None of the values below was calculated or measured; each is a machine-learned estimate of what the named method would yield. Some random noise has been added.

Based on surrogate HSE06, the defect-pair binding energy (all species neutral, positive for attraction) for substitutional Ni directly beside one H atom in place of a host Ge atom in germanium is estimated at 0.7 eV.
Q: What is the surrogate HSE06 neutral binding energy (referenced to the two isolated neutral defects, positive if pairing is favoured) for the first-neighbour pair formed by B on the Si sublattice and W at a site normally held by Si in SiGe (F-43m)? A: about 0.3 eV.
The segregation energy obtained with surrogate r2SCAN for interstitial Ta placed at the amorphous Al2O3-on-Si3Ge(001) interface (remark: an idealized interface; a learned potential made the glass) is -1.89 eV.
[surrogate r2SCAN] The relaxed work of separation (cost per unit area of detaching the film, with the impurity on the more favourable face) for Os(0001) bonded to ε-TaN-type TaN(10-11) with 5.4 atoms of B per square nanometre in between (remark: not checked against measurements) is 2.9 J/m2.
According to surrogate r2SCAN+rVV10, the interfacial work of separation (both surfaces relaxed, impurity retained by the one that binds it more strongly) for Sn(100) deposited over Mn at a coverage of 0.83 ML on rock salt-type ZrN(001) (remark: this method has passed no lab check, and failed one on pairs that react) equals about 3.0 J/m².
The table lists the surrogate r2SCAN relaxed separation work (lower of the values for leaving the impurity on the film or on the substrate) for the Cu(111)-on-Ni2Si(210) (Co2Si structure) interface carrying a sheet density of 9.7e14 O atoms per cm² (remark: not checked against measurements) as 0.7 J/m².
When SrO-ended cubic perovskite-type SrTiO3(001) coated with Ni(001), with a sheet density of 4.0e14 F atoms per cm² at the boundary (remark: this method failed a lab check: a work of adhesion's change between two substrates) is treated with surrogate r2SCAN+rVV10, the separation energy per unit area (after relaxation, impurity kept on the side that minimizes the energy) is 0.9 J/m2.
With the surrogate HSE06 functional, the pair stabilization energy (energy saved by combining two neutral defects into a neutral complex) for the first-neighbour pair formed by an extra vanadium atom between lattice sites and the Fe_i defect in GaN works out to 2.2 eV.
For a defect pair in wurtzite BeO with one Ru atom in an interstitial position next to a single Hf interstitial (remark: all defects neutral), the pairwise binding energy expected from surrogate HSE06 is about 0.68 eV.
Surrogate r2SCAN+rVV10 | Sb(0001) bonded to Mo-ended Mo3Si(001) (A15 structure) with an amount of O equivalent to 1.17 ML in between (remark: this method has passed no lab check, and failed one on pairs that react) | relaxed work of separation (cost per unit area of detaching the film, with the impurity on the more favourable face) | about 1.2 J/m2
Within surrogate HSE06, the binding energy (neutral pair relative to its separate neutral parts, positive if bound) for the Pd interstitial directly beside one N atom in place of a host Ge atom in SiGe, ordered as zinc blende (the real alloy is random) comes to about 1.2 eV.
Within surrogate r2SCAN, the segregation energy (minimum dopant energy over interface sites minus its energy within the semiconductor) for the N-on-Si substitution located at the Si(111)/Sb boundary (remark: an idealized interface) comes to -1.1 eV.
Applied to Cr(110) on ZrN(110) (rock salt structure) with an amount of Cl equivalent to 0.19 ML between them (remark: not checked against measurements), surrogate r2SCAN gives the work of separation (relaxed separated slabs minus the joined interface, per unit area, with the impurity on its preferred side) as 0.88 J/m2.
This section concerns B occupying one Si site where YB12 (relaxed from COD 2310102) meets Si(110) (remark: an idealized interface), whose segregation energy (energy change on moving the dopant from inside the semiconductor to its most stable interface site) in surrogate r2SCAN is -0.4 eV.
Next is Ga(010) on 4H-type SiC(11-20) with a sheet density of 7.5e14 Mg atoms per cm² trapped beneath the film (remark: not checked against measurements), where surrogate r2SCAN puts the relaxed film-substrate work of separation at 1.4 J/m².
Here the relaxed separation work for In(101) in contact with VN(001) (rock salt structure) across an interface containing 2.2e14 atoms/cm² of B (remark: not checked against measurements) is given by surrogate r2SCAN as about 1.0 J/m2.
